# Properties predicted by machine learning for possibly hypothetical materials (not first-principles results)

Calculations on melt-quenched amorphous silicon strontium titanium aluminum oxide (Sr/(Si+Sr+Ti+Al) = 0.29, Al/(Si+Sr+Ti+Al) = 0.09, Ti/(Si+Sr+Ti+Al) = 0.08) with ML-r2SCAN meta-GGA (remark: a learned potential made the glass) yield an estimated bandgap with tail states of 3.5 eV.
With ML-HSE06 hybrid DFT, we obtain for melt-quenched amorphous silicon yttrium magnesium oxide (Y/(Si+Y+Mg) = 0.35, Mg/(Si+Y+Mg) = 0.2) (remark: a learned potential made the glass) an estimated bandgap with tail states of 5.6 eV.
With ML-r²SCAN+D3, we obtain for melt-quenched amorphous Se-As-S-Ge (27 at.% As, 26 at.% S and 17 at.% Ge, balance Se) (remark: a learned potential made the glass) an estimated band gap (tail states excluded) of 1.8 eV.
Calculations on melt-quenched amorphous S-As-Ga-Ge-Te (20 at.% As, 17 at.% Ga, 16 at.% Ge and 13 at.% Te, balance S) with ML-HSE06 hybrid DFT (remark: a learned potential made the glass) yield an estimated band gap (tail states excluded) of 1.9 eV.
With ML-HSE06 hybrid DFT, we obtain for amorphous Si93Ta7 oxynitride with 27% N (remark: a learned potential made the glass) an estimated bandgap with tail states of 3.7 eV.
Calculations on melt-quenched amorphous YSiAlTiON (16.3 at.% Y, 12.6 at.% Si, 9.8 at.% Al, 2 at.% Ti, 41.6 at.% O and 17.8 at.% N) with ML-HSE06 hybrid DFT (remark: a learned potential made the glass) yield an estimated bandgap with tail states of 3.9 eV.
With ML-r2SCAN meta-GGA, we obtain for melt-quenched amorphous SiAlLaON (24.6 at.% Si, 7.6 at.% Al, 5.7 at.% La, 48.5 at.% O and 13.7 at.% N) (remark: a learned potential made the glass) an estimated bandgap with tail states of 3.5 eV.
Calculations on melt-quenched amorphous Se-As-Ge-S (12 at.% As, 12 at.% Ge and 7 at.% S, balance Se) with ML-HSE06 hybrid DFT (remark: a learned potential made the glass) yield an estimated band gap (tail states excluded) of 2.4 eV.
With ML-HSE06 hybrid DFT, we obtain for melt-quenched amorphous GeYAlON (29.4 at.% Ge, 4.5 at.% Y, 3.4 at.% Al, 47.1 at.% O and 15.7 at.% N) (remark: a learned potential made the glass) an estimated bandgap with tail states of 3.8 eV.
With ML-HSE06 hybrid DFT, we obtain for melt-quenched amorphous GeMgON (32.1 at.% Ge, 2.8 at.% Mg, 61.2 at.% O and 3.9 at.% N) (remark: a learned potential made the glass) an estimated bandgap with tail states of 4.1 eV.
Calculations on melt-quenched amorphous silicon lanthanum tantalum oxide (La/(Si+La+Ta) = 0.33, Ta/(Si+La+Ta) = 0.14) with ML-HSE06 hybrid DFT (remark: a learned potential made the glass) yield an estimated bandgap with tail states of 5.5 eV.
With ML-r2SCAN meta-GGA, we obtain for melt-quenched amorphous silicon yttrium lanthanum oxide (Y/(Si+Y+La) = 0.13, La/(Si+Y+La) = 0.12) (remark: a learned potential made the glass) an estimated bandgap with tail states of 4.6 eV.
With ML-HSE06 hybrid DFT, we obtain for melt-quenched amorphous S-Sb-Se-Ga (17 at.% Sb, 12 at.% Se and 10 at.% Ga, balance S) (remark: a learned potential made the glass) an estimated band gap (tail states excluded) of 1.8 eV.
With ML-HSE06 hybrid DFT, we obtain for melt-quenched amorphous SiLaAlON (22.1 at.% Si, 8 at.% La, 8 at.% Al, 48.8 at.% O and 13 at.% N) (remark: a learned potential made the glass) an estimated bandgap with tail states of 4.6 eV.
With ML-HSE06 hybrid DFT, we obtain for amorphous Ge45As15Te40 (remark: a learned potential made the glass) an estimated band gap (tail states excluded) of 1.3 eV.
With ML-r2SCAN meta-GGA, we obtain for amorphous Si57Ta32Sr11 oxynitride with 35% N (remark: a learned potential made the glass) an estimated bandgap with tail states of 2.6 eV.
Calculations on melt-quenched amorphous Se-As-Ga (27 at.% As and 11 at.% Ga, balance Se) with ML-r²SCAN+D3 (remark: a learned potential made the glass) yield an estimated band gap (tail states excluded) of 1.6 eV.
Calculations on melt-quenched amorphous Te-As-Ta-Si-Se (28 at.% As, 16 at.% Ta, 12 at.% Si and 7 at.% Se, balance Te) with ML-HSE06 hybrid DFT (remark: a learned potential made the glass) yield an estimated band gap (tail states excluded) of 1.7 eV.
Calculations on amorphous As36Te44Se20 with ML-r²SCAN+D3 (remark: a learned potential made the glass) yield an estimated band gap (tail states excluded) of 1.1 eV.
With ML-r²SCAN+D3, we obtain for melt-quenched amorphous As-Se-Te-Ga-Si (24 at.% Se, 16 at.% Te, 5 at.% Ga and 5 at.% Si, balance As) (remark: a learned potential made the glass) an estimated band gap (tail states excluded) of 1.3 eV.
Calculations on amorphous Y57Si33Mg10 oxide with ML-HSE06 hybrid DFT (remark: a learned potential made the glass) yield an estimated bandgap with tail states of 5.4 eV.
Calculations on melt-quenched amorphous Se-Sb (39 at.% Sb, balance Se) with ML-HSE06 hybrid DFT (remark: a learned potential made the glass) yield an estimated band gap (tail states excluded) of 1.7 eV.
Calculations on melt-quenched amorphous SiYMgON (25.1 at.% Si, 8.5 at.% Y, 3.3 at.% Mg, 56.8 at.% O and 6.3 at.% N) with ML-HSE06 hybrid DFT (remark: a learned potential made the glass) yield an estimated bandgap with tail states of 5.0 eV.
With ML-r2SCAN meta-GGA, we obtain for melt-quenched amorphous germanium tantalum titanium oxide (Ta/(Ge+Ta+Ti) = 0.36, Ti/(Ge+Ta+Ti) = 0.12) (remark: a learned potential made the glass) an estimated bandgap with tail states of 3.6 eV.
With ML-r²SCAN+D3, we obtain for melt-quenched amorphous S-Te-Ge-Si-Sb (21 at.% Te, 17 at.% Ge, 16 at.% Si and 4 at.% Sb, balance S) (remark: a learned potential made the glass) an estimated band gap (tail states excluded) of 1.7 eV.
With ML-r²SCAN+D3, we obtain for amorphous Si11Sb14Te75 (remark: a learned potential made the glass) an estimated band gap (tail states excluded) of 1.0 eV.
With ML-r2SCAN meta-GGA, we obtain for melt-quenched amorphous silicon scandium yttrium oxide (Sc/(Si+Sc+Y) = 0.34, Y/(Si+Sc+Y) = 0.08) (remark: a learned potential made the glass) an estimated bandgap with tail states of 4.4 eV.
With ML-HSE06 hybrid DFT, we obtain for amorphous Ti55Si33Y12 oxide (remark: a learned potential made the glass) an estimated bandgap with tail states of 4.3 eV.
Calculations on melt-quenched amorphous As-S-Ga (33 at.% S and 31 at.% Ga, balance As) with ML-HSE06 hybrid DFT (remark: a learned potential made the glass) yield an estimated band gap (tail states excluded) of 2.2 eV.
With ML-HSE06 hybrid DFT, we obtain for melt-quenched amorphous Si-Ti-O (cation ratio Si:Ti = 83:17) (remark: a learned potential made the glass) an estimated bandgap with tail states of 5.2 eV.
With ML-HSE06 hybrid DFT, we obtain for melt-quenched amorphous yttrium silicon magnesium oxide (Si/(Y+Si+Mg) = 0.34, Mg/(Y+Si+Mg) = 0.24) (remark: a learned potential made the glass) an estimated bandgap with tail states of 5.4 eV.
With ML-r2SCAN meta-GGA, we obtain for amorphous Si81Mg11La8 oxide (remark: a learned potential made the glass) an estimated bandgap with tail states of 4.4 eV.